# Learned estimates of DFT results for real and hypothetical materials

ML-r²SCAN gives Cr₄Te₁₄Ru₂W₂O₅₇ (No. 67) a modulus of elasticity of 199 GPa.